Estimates, from a fitted model

For each compound: ML-estimated lattice parameter c [Å]; ML-estimated enthalpy of formation from the elements [eV per atom]
In5B2Ir6 (space group P-62m): 4.872, -0.29
Fe2CrS2 (space group #139): 8.38, -0.53
CaKClO (space group P63mc): 15.80, -2.64
NdPd2Y3 (space group #191): 5.62, -0.68
BeCrO4 (space group #82): 6.69, -2.06
Zr5InPb3 (space group #193): 5.73, -0.53
B2(SO4)3(H2O)9 (space group #148): 9.31, -1.37
Si0.94Sn0.06 (space group #166): 22.49, -0.02